Q: What does ML-HSE06 on a learned potential's paths give for oxygen interstitial migration in Ba31ScO31N (#99) (path: the easiest)?
A: The E_mig is 1.04 eV.

Q: What does ML-DFT (r2SCAN) give for TaNb5Tc2Ge4 (#10)?
A: The predicted energy band gap is 0.00 eV.

Task: estimate the ML-r2SCAN+rVV10 result for amorphous LaYHfOx (La:Y:Hf = 77:15:8) (remark: a learned potential made the glass).
Answer: Young's modulus 85 GPa

Task: estimate the ML-hybrid DFT (HSE06) result for the Ba2SiO4 (001) surface (#14) (from the bulk band edges).
Answer: E_vac − E_VBM 4.80 eV

Q: What does ML-DFT (r2SCAN) give for Ti3OsIr (Cmcm)?
A: The heat of formation is -0.79 eV/atom.

Q: What does ML-r2SCAN+rVV10 give for an orthorhombic TiSi(001)/hexagonal CaAgP(10-10) junction (remark: this method failed a lab check)?
A: The work of separation is 2.07 J m⁻².

Q: What does ML-r2SCAN+rVV10 give for a hexagonal CaTa4O11(10-12)/rhombohedral RbHoS2(10-14) junction (remark: this method failed a lab check)?
A: The work of separation is 1.01 J m⁻².

Q: What does ML-DFT (r2SCAN) give for Li6LaAs3 (P42/n)?
A: The direction-averaged phonon thermal conductivity of the isotopically pure crystal at room temperature from the Boltzmann transport equation with r2SCAN is 1.91 W/mK.